* BaNi2Al5 (Immm): ML-r2SCAN meta-GGA bulk modulus B 73 GPa